Estimated by a model fitted to DFT

Compound & Functional & Remark & Result \\
\hline
Os(0001) on MoO2(010) (tugarinovite structure) & ML-r2SCAN+rVV10 & this method has passed no lab check, and failed one on pairs that react & separation work 2.1 J m-2 \\
Fm-3m TiN(100) on Pm-3m CsCl(100) & ML-r2SCAN+rVV10 & this method failed a lab check: work of separation & ideal work of separation (W_sep) 0.4 J m-2 \\